Neural-network predictions for possibly hypothetical materials

Formula & Symmetry & Functional & Imaginary part of the dielectric constant due to interband transitions at 1 eV \\
\hline
InGaCu & Cmm2 & ML-DFT (r2SCAN) & 36.5 \\
ZrTaW2 & P4/mmm & ML-DFT (r2SCAN) & 24.2 \\
B$_2$P$_2$RuO & No. 99 & ML-DFT (r2SCAN) & 6.8 \\
ScPd$_4$Ga$_2$Al & No. 166 & ML-DFT (r2SCAN) & 18.0 \\
ScNb$_6$C$_3$Se$_6$ & No. 12 & ML-DFT (r2SCAN) & 17.5 \\
BaLi & No. 166 & ML-r2SCAN+rVV10 & 26.6 \\
PdTaSe$_3$ & No. 62 & ML-DFT (r2SCAN) & 10.5 \\
PdAu$_4$Sn & No. 47 & ML-DFT (r2SCAN) & 35.4 \\
Sr$_2$Zn$_4$Ag$_5$Rh$_5$ & No. 157 & ML-DFT (r2SCAN) & 35.7 \\
Sr$_3$CaCu & No. 11 & ML-DFT (r2SCAN) & 26.1 \\
LaYPt$_4$Ga$_2$ & No. 187 & ML-DFT (r2SCAN) & 33.0 \\
Y$_2$Ni$_3$RhAs$_4$ & No. 115 & ML-DFT (r2SCAN) & 33.0 \\
ZrTa$_5$Co$_4$Ir$_2$ & No. 42 & ML-DFT (r2SCAN) & 46.4 \\
La2MgPd4Ga3 & P-4m2 & ML-DFT (r2SCAN) & 31.8 \\
ZrNbIn$_4$ & No. 12 & ML-r2SCAN+rVV10 & 29.7 \\
RuCuGa$_6$ & No. 65 & ML-DFT (r2SCAN) & 26.8 \\